Calculated results with some random noise added

1. ordered Hf0.5Zr0.5O2 [Pc], (La_Hf–N_O) defect complex, ordered alloy: approximate hybrid DFT (HSE06) charge-state transition level (+2/0) under the CBM 3.39 eV
2. β-silicon nitride [P63/m], Zr_Si defect: approximate hybrid DFT (HSE06) charge-state transition level (0/-1) under the CBM 1.35 eV
3. monoclinic ZrO2 [P21/c], C on O's site next to La on Zr's site: approximate hybrid DFT (HSE06) charge-state transition level (+3/0) under the CBM 2.39 eV
4. monoclinic hafnia, (Al_Hf–N_O) defect complex: approximate hybrid DFT (HSE06) (remark: Al_Hf–N_O(+4) has rearranged away from the named sites) charge-state transition level (+4/+3) under the CBM 4.79 eV
5. alpha-aluminum oxide [R-3c], (C_Al–O_i) defect complex: approximate hybrid DFT (HSE06) (remark: some electrons of C_Al–O_i(-5) may be the host's own; C_Al–O_i(-5) may not be converged; C_Al–O_i(-7) is lower with its parts further apart; the host may rearrange around C_Al–O_i(-7); some electrons of C_Al–O_i(-7) may be the host's own; C_Al–O_i(-7) may not be converged) charge-state transition level (-5/-7) under the CBM 0.24 eV
6. IGZO (InGaZnO4) [P2/m], (N_O–Va_O) defect complex, ordered alloy: approximate hybrid DFT (HSE06) (remark: N_O–v_O(+6) may not be converged; the host may rearrange around N_O–v_O(+4); N_O–v_O(+4) may not be converged) charge-state transition level (+6/+4) under the CBM 2.57 eV
7. cubic gallium(III) arsenide, (As_Ga–As_Ga) defect complex: approximate hybrid DFT (HSE06) (remark: the host may rearrange around As_Ga–As_Ga(0)) charge-state transition level (+2/0) under the CBM 1.22 eV
8. quartz-type germania, (Hf_Ge–Va_Ge) defect complex: approximate hybrid DFT (HSE06) (remark: Hf_Ge–v_Ge(-2) can rearrange into a lower defect) charge-state transition level (-1/-2) under the CBM 0.85 eV
9. wurtzite BeO [P63mc], B on Be's site next to B on Be's site: approximate hybrid DFT (HSE06) charge-state transition level (-1/-2) under the CBM 2.08 eV
10. diamond cubic silicon, (S_Si–Sn_Si) defect complex: approximate hybrid DFT (HSE06) charge-state transition level (+1/0) under the CBM -0.1 eV
11. B1 magnesia, (Ga_Mg–Va_O) defect complex: approximate hybrid DFT (HSE06) charge-state transition level (+2/+1) under the CBM 3.76 eV
12. wurtzite gallium(III) nitride [P63mc], (Li_Ga–Li_Ga) defect complex: approximate hybrid DFT (HSE06) (remark: the host may rearrange around Li_Ga–Li_Ga(-1)) charge-state transition level (-1/-3) under the CBM 1.44 eV